At room temperature, Ce0.52La0.48O1.885 has an ML-estimated formation enthalpy of -3.7 eV/atom.
At room temperature, lanthanum monoxide has an ML-estimated formation enthalpy of -3.1 eV/atom.
At room temperature, LaH5O4 has an ML-estimated formation enthalpy of -1.8 eV/atom.
At room temperature, Tm2Mg2O5 has an ML-estimated formation enthalpy of -3.6 eV/atom.
At room temperature, AgYSe2 has an ML-estimated formation enthalpy of -1.5 eV/atom.
At room temperature, MgBe13 has an ML-estimated formation enthalpy of -0.06 eV/atom.
At room temperature, Al3Nb5 has an ML-estimated formation enthalpy of -0.08 eV/atom.
At room temperature, NaTe2Nb has an ML-estimated formation enthalpy of -0.77 eV/atom.